README: all listed values are machine-learned estimates of what the stated method would give and should not be cited as calculations or measurements. Some random noise has been added.

Property: binding energy (positive if they attract) (between neutral defects); system: a complex of the hafnium interstitial and the palladium interstitial in rhombohedral LaAlO3; ML-estimated HSE value: 1.20 eV.
For a Fe_Si-Se_N pair in β-silicon nitride, ML-estimated HSE gives the association energy (neutral defects, positive = bound) as 6.4 eV.
Density functional theory with ML-estimated HSE puts the E_bind for neutral pair from neutral constituents (positive if bound) for a W–C defect pair (W_{i}–C_{S}) in zinc-blende SZn at 5.37 eV.
For an interstitial Hf atom neighboring a Br substitutional on O (Hfᵢ–Br_O) in rutile titanium(IV) oxide, the binding energy (positive if they attract) (between neutral defects) expected from ML-estimated HSE is about -0.6 eV.
For the binding energy Eb for neutral pair from neutral constituents (energy released on pairing) of tungsten at an interstitial site adjacent to cobalt at an interstitial site in alpha-aluminum(III) oxide, ML-estimated HSE yields 1.1 eV.
The binding energy (positive if they attract) (between neutral defects) obtained with ML-estimated HSE for a nearest-neighbor Co_Ca–V_Ca pair in calcium difluoride (Fm3̄m) is 6.54 eV.
The predicted Eb for neutral defects (isolated defects minus complex) for Sb on O's site next to Sr on Sn's site in alpha-SnO (P4/nmm), using ML-estimated HSE, is -0.4 eV.
